Surrogate-model predictions

R3m NiS(10-11) on P63mc Ru7B3(10-10)
functional: surrogate r2SCAN+rVV10
W<sub>sep</sub>: 2.9 J/m2

zirconium dodecaboride (100) on Ta<sub>5</sub>N<sub>6</sub>(10-10)
functional: surrogate r2SCAN+rVV10
W<sub>sep</sub>: 4.2 J/m2

P63/mcm Y5Ge3(10-10) on Pmn21 WTe2(001)
functional: surrogate r2SCAN+rVV10
W<sub>sep</sub>: 1.5 J/m2

cubic zirconia(111) on triclinic HZO(001) [baddeleyite (001)]
functional: surrogate r2SCAN+rVV10
W<sub>sep</sub>: 1.7 J/m2

cubic niobium nitride (100) on SrSn(111)
functional: surrogate r2SCAN+rVV10
W<sub>sep</sub>: 1 J/m2

Fm-3m Cu(100) on P6/mmm TiB2(10-11)
functional: surrogate r2SCAN+rVV10
W<sub>sep</sub>: 3.3 J/m2

Ag<sub>3</sub>Sn(100) on hexagonal boron nitride (0001)
functional: surrogate r2SCAN+rVV10
remark: this method failed a lab check: work of separation
W<sub>sep</sub>: 0.4 J/m2

HfRu(100) on ruthenium ditelluride (100)
functional: surrogate r2SCAN+rVV10
remark: this method failed a lab check: work of separation
W<sub>sep</sub>: 2.9 J/m2

scandium monosulfide (100) on indium sulfide (001)
functional: surrogate r2SCAN+rVV10
remark: this method failed a lab check: work of separation
W<sub>sep</sub>: 1.3 J/m2

copper monotelluride (001) on barium hydride bromide (001)
functional: surrogate r2SCAN+rVV10
remark: this method failed a lab check: work of separation
W<sub>sep</sub>: 0.2 J/m2

tetrapalladium sulfide (100) on indium(110)
functional: surrogate r2SCAN+rVV10
W<sub>sep</sub>: 3 J/m2

dititanium oxide (0001) on digallium pentatelluride (101)
functional: surrogate r2SCAN+rVV10
remark: this method failed a lab check: work of separation
W<sub>sep</sub>: 3.3 J/m2

RbTmS<sub>2</sub>(0001) on ScAl<sub>3</sub>C<sub>3</sub>(0001)
functional: surrogate r2SCAN+rVV10
W<sub>sep</sub>: 0.4 J/m2

magnesium carbonate (10−14) (calcite type)/hafnium(0001) interface
functional: surrogate r2SCAN+rVV10
remark: this method failed a lab check: a work of adhesion's change between two substrates
W<sub>sep</sub>: 0.9 J/m2

Ir<sub>2</sub>Si(010) on tantalum diboride (10-11)
functional: surrogate r2SCAN+rVV10
W<sub>sep</sub>: 3.6 J/m2

cobalt sulfarsenide (010) on potassium niobate (100)
functional: surrogate r2SCAN+rVV10
W<sub>sep</sub>: 0.4 J/m2

Pbcn FeAl3Si2(100) on P4/nmm TaMoN(001)
functional: surrogate r2SCAN+rVV10
W<sub>sep</sub>: 1.5 J/m2

dihafnium silicide (001) on cadmium telluride (100)
functional: surrogate r2SCAN+rVV10
remark: this method failed a lab check: work of separation
W<sub>sep</sub>: 2.4 J/m2

Pm-3m RuAl(111) on I41/amd YVO4(100)
functional: surrogate r2SCAN+rVV10
remark: this method failed a lab check: work of separation
W<sub>sep</sub>: 1.4 J/m2

Pd<sub>3</sub>B(110) on SrMg<sub>2</sub>Bi<sub>2</sub>(10-11)
functional: surrogate r2SCAN+rVV10
remark: this method failed a lab check: work of separation
W<sub>sep</sub>: 1.8 J/m2

ditungsten carbide (101) (ζ-Fe2N type)/iridium(111) interface
functional: surrogate r2SCAN+rVV10
remark: this method has passed no lab check, and failed one on pairs that react
W<sub>sep</sub>: 4.7 J/m2

P63/mmc Mo2GaC(0001) on P63/mmc InSe(0001)
functional: surrogate r2SCAN+rVV10
remark: this method failed a lab check: work of separation
W<sub>sep</sub>: 1.8 J/m2

Pm-3m TmAu(110) on Fm-3m SrCl2(111)
functional: surrogate r2SCAN+rVV10
remark: this method failed a lab check: work of separation
W<sub>sep</sub>: 0.6 J/m2

Cmcm HfSi2(021) on P63/mcm Hf5Si3(10-10)
functional: surrogate r2SCAN+rVV10
W<sub>sep</sub>: 3.6 J/m2

Ba<sub>3</sub>P<sub>4</sub>(100) on SrMg<sub>2</sub>N<sub>2</sub>(0001)
functional: surrogate r2SCAN+rVV10
W<sub>sep</sub>: 0.9 J/m2

zirconium dihydride (101) on disilicon dinitride oxide (010)
functional: surrogate r2SCAN+rVV10
remark: this method failed a lab check: work of separation
W<sub>sep</sub>: 1.9 J/m2

yttrium sesquicarbide (110) on sodium yttrium sulfide (0001)
functional: surrogate r2SCAN+rVV10
remark: this method failed a lab check: work of separation
W<sub>sep</sub>: 0.9 J/m2

P6/mmm YSi2(11-20) on Fm-3m K2O(111)
functional: surrogate r2SCAN+rVV10
remark: this method failed a lab check: work of separation
W<sub>sep</sub>: 0.4 J/m2

ruthenium diphosphide (101) on bismuth indate (110)
functional: surrogate r2SCAN+rVV10
W<sub>sep</sub>: 1.3 J/m2

HoRh(110) on trivanadium silicide (100)
functional: surrogate r2SCAN+rVV10
W<sub>sep</sub>: 3.4 J/m2

divanadium carbide (110) on zirconium tritelluride (001)
functional: surrogate r2SCAN+rVV10
W<sub>sep</sub>: 2.7 J/m2

palladium sulfide (001) on Ca<sub>4</sub>As<sub>2</sub>O(001)
functional: surrogate r2SCAN+rVV10
W<sub>sep</sub>: 1.7 J/m2